1. orthorhombic CrRh3As2 (Cmmm, orthorhombic): ML-r2SCAN meta-GGA elastic constant (C11) 270 GPa
2. hexagonal ScGaO3 (P6_3/mmc, hexagonal): ML-r2SCAN meta-GGA mean longitudinal polar phonon 74.7 meV
3. Y3PtIn3Ge2 (P-62m): ML-r2SCAN meta-GGA lowest plasmon 13.8 eV
4. monoclinic Pd8SiBi2 (C2/m, monoclinic): ML-r2SCAN meta-GGA elastic constant (C12) 116 GPa